formula & symmetry & functional & result \\
\hline
B1 Na2 Ni1 S4 & I$\bar{4}$, tetragonal & ML-DFT (r2SCAN) & largest spin moment within a sphere 0.93 μB \\
O7 Rh2 U2 & Fd$\bar{3}$m, cubic & ML-SCAN & volume 12.3 Å³ per atom \\